compound	space group	method	result
AuGaSi2P4	I-4, tetragonal	ML-r2SCAN+rVV10	density 4.85 g/cm³
La8MgAl3Pt8	Cmce, orthorhombic	ML-r2SCAN	least unscreened plasma energy over polarisations 1.89 eV